Estimated by a model fitted to DFT

ML-predicted r2SCAN+rVV10 predicts that 6H SiC(0001)B on R-3m B6As(0001) has a work per unit area to separate the interface into two free surfaces of 5.22 J/m².

ML-predicted r2SCAN+rVV10 predicts that I4/mmm TiAl3(112) on Fm-3m HfO2(110) (remark: this method failed a lab check: work of separation) has a work per unit area to separate the interface into two free surfaces of 1.54 J/m².